ML-r2SCAN+rVV10 with HSE06 band edges predicts that I-42m Cu2ZnSiTe4(001) on I4/mmm Ba2ZnN2(001) has a valence band offset of Cu2ZnSiTe4 with respect to Ba2ZnN2 of -0.31 eV.

ML-r2SCAN with HSE06 band edges predicts that the N_{O} defect in ernstburkeite (C2H30MgO18S2) (remark: further charges may be stable) has an acceptor ionization energy (0/-1) of 3.13 eV.

ML-r2SCAN+D3 gives amorphous Ge17Sb18Al9S56 (remark: a learned potential made the glass) an estimated band gap E_g excluding band-tail states of 1.85 eV.

ML-DFT (r2SCAN) gives CuZn2CoS4 (space group I-42m) a modulus of rigidity (G) of 31.6 GPa.

ML-r2SCAN+rVV10 gives a RbTmS2(0001) [R-3m]/Mg(10-10) [P6_3/mmc] junction, lattice match 2 (remark: this method failed a lab check) a work per unit area to separate the interface into two free surfaces of 0.16 J/m^2.

ML-DFT (r2SCAN) predicts that a dilute Cu impurity in silver (Ag) has a solution energy E_sol (elemental solute reference) of 0.42 eV.

ML-r2SCAN+rVV10 gives non-crystalline Si-Y-O-N (cation ratio Si:Y = 54:46, N/(N+O) = 0.36) (remark: a learned potential made the glass) an elastic modulus of 121 GPa.

ML-r2SCAN+D4 predicts that RbKHgCl4 (space group P21/m) has a K_0 of 15.0 GPa.

an ML model of a dielectric-dependent hybrid + spin-orbit coupling gives LaAl0.5In0.5O3/SrSn0.25Ti0.75O3 on SrTiO3(001) (remark: this method failed a lab check) a conduction band offset of SrSn0.25Ti0.75O3 with respect to LaAl0.5In0.5O3 of -2.59 eV.

ML-r2SCAN+U predicts that Cr5Cu10Bi5Br8O12 (space group P3121) has an effective mass of electrons of 2.04 mₑ.

ML-DFT (r2SCAN) predicts that Sc5Mn3Pd2Pt3Rh2 (space group C2/m) has a room-temperature resistivity of 52 μΩ cm.

ML-DFT (r2SCAN) predicts that the (10-10) surface of NiSn (space group P6/mmm) has a vacuum work function of 4.44 eV.

ML-DFT (r2SCAN) predicts that amorphous Ti59N28H13 at 2.555 g/cm³ (remark: a learned potential made the glass) has a static relative permittivity ε_r of 16.1.

ML-r2SCAN+U gives the (010) surface of CaSn3(P2O7)2 (space group P2_1/c) an E_vac − E_VBM of 6.06 eV.

ML-DFT (r2SCAN) predicts that Nb2Ni18Mo6Pd3 (space group I4/mmm) has an estimated band gap of 0.00 eV.

ML-r2SCAN+rVV10 with HSE06 band edges predicts that Mo3Te4(11-20) [R-3] deposited on CaWO4(001) [I4_1/a] (remark: this method failed a lab check) has a Schottky barrier height for electrons of 2.00 eV.